Q: What does ML-r2SCAN give for spinel calcium chromite (remark: without LO-TO splitting)?
A: The top zone-centre optical mode is 657 cm^-1.

Task: estimate the ML-r2SCAN+rVV10 result for Sn$_5$SiSe$_4$ (space group R$\bar{3}$, no. 148).
Answer: E$_{form}$ -0.3 eV atom⁻¹

Task: estimate the ML-r2SCAN+rVV10 with HSE06 band edges result for a $\mathrm{V_{Se}}$ center in Ag$_2$CdSiSe$_3$O (space group Cm, no. 8) (remark: further charges may be stable).
Answer: (0/−) acceptor level above the valence band 1.1 eV

Q: What does ML-r2SCAN+rVV10 give for tetragonal Ba$_2$HfS$_4$(001) grown on tetragonal CdZnTe$_2$(100) [zincblende (110)] (remark: this method failed a lab check)?
A: The work of separation per unit area is 0.3 J m⁻².

Task: estimate the ML-HSE06 result for a $\mathrm{H_{i}}$ center in SnS$_2$ (tin disulfide) (space group P6$_3$mc, no. 186) (remark: further charges may be stable).
Answer: (+/0) donor level above the valence band 2.0 eV

Task: estimate the ML model of a learned potential result for melt-quenched amorphous Se$_{0.36}$Ge$_{0.34}$Ga$_{0.18}$Te$_{0.12}$.
Answer: mass density ρ$_m$ 4.9 g/cm^3

Q: What does ML-r2SCAN give for BeCd$_3$Po$_2$Te$_2$ (space group F$\bar{4}$3m, no. 216)?
A: The high-frequency relative permittivity is 9.

Q: What does ML-r2SCAN give for a neutral $\mathrm{V_{Ru}}$ center in Ru$_7$C (space group P$\bar{3}$m1, no. 164) (Ru-rich)?
A: The E$_{form}$ is 2.2 eV.

Task: estimate the ML-TASK result for Pd3RhO6 (space group Cmmm).
Answer: estimated energy gap 0.0 eV

Task: estimate the ML-HSE06 result for Ir2BrCl5 (space group Cm).
Answer: estimated energy gap 2.7 eV

Task: estimate the ML-r2SCAN result for the (1 1 0) Ba$_2$AcNbO$_6$ surface (space group Fm$\bar{3}$m, no. 225) (from the bulk band edges).
Answer: valence band maximum below the vacuum level 5.0 eV

Task: estimate the ML-r2SCAN result for Zn as a dilute alloying solute in Al (aluminum) (space group Fm$\bar{3}$m, no. 225).
Answer: solution energy relative to the elemental solute 0.2 eV

Task: estimate the ML-r2SCAN+rVV10 with HSE06 band edges result for a tetragonal Sn(110)/triclinic HfZrO$_4$(110) [baddeleyite (110)] stack, lattice match 2 (remark: this method failed a lab check).
Answer: Schottky barrier height for electrons 1.7 eV

Q: What does ML-HSE06 + spin-orbit coupling give for the InAlAs (In content 81.25%)/InGaSb (In content 12.5%) interface grown on In$_{0.75}$Al$_{0.25}$As(001) (remark: this method failed a lab check)?
A: The CBO (In$_{0.125}$Ga$_{0.875}$Sb relative to In$_{0.8125}$Al$_{0.1875}$As) is 0.7 eV.

Task: estimate the ML-r2SCAN+rVV10 result for monoclinic LaTaO$_4$(001) grown on hexagonal Ru$_7$B$_3$(0001) (remark: this method failed a lab check).
Answer: work of separation per unit area 2.0 J m⁻²

Q: What does ML-r2SCAN+U give for K$_2$Ce$_2$CoO$_6$ (space group C2/m, no. 12)?
A: The G-modulus is 33 GPa.

Task: estimate the ML-DD-RSH-CAM result for a $\mathrm{In_{S}}$ center in Al$_2$S$_3$ (aluminum sulfide) (space group I4$_1$/amd, no. 141) (remark: further charges may be stable).
Answer: (+/0) donor level above the valence band 2.7 eV

Task: estimate the ML-r2SCAN+rVV10 with HSE06 band edges result for single-layer TiS$_3$/NbSe$_2$ (remark: this method failed a lab check).
Answer: Schottky barrier height for electrons 0.8 eV

Task: estimate the ML-r2SCAN result for melt-quenched amorphous silicon tantalum oxynitride (Si$_{0.7}$Ta$_{0.3}$O$_{1.333}$N$_{0.545}$) (remark: a learned potential made the glass).
Answer: estimated E$_g$ including tail states 2.5 eV

Q: What does ML-r2SCAN give for the (1 0 0) Ti$_4$N$_5$ surface (space group Cmcm, no. 63)?
A: The specific surface energy is 1.6 J m⁻².

Task: estimate the ML-r2SCAN and HSE06 result for Sn$_3$As$_6$S$_5$O$_{10}$ (space group P2$_1$3, no. 198).
Answer: static dielectric constant 11

Q: What does ML-r2SCAN+rVV10 give for Al$_3$Sc(111) in contact with TaN(10$\bar{1}$0) (tungsten carbide structure) (remark: this method failed a lab check)?
A: The interface separation energy is 2.3 J m⁻².

Q: What does ML-r2SCAN+rVV10 give for In$_3$Sb$_4$ (space group Pmn2$_1$, no. 31)?
A: The E$_{form}$ is -0.1 eV atom⁻¹.

Q: What does ML-r2SCAN on a learned potential's paths give for Ir migration by the interstitial mechanism in HfIr (space group Pm-3m) (path: the easiest)?
A: The diffusion energy barrier is 0.5 eV.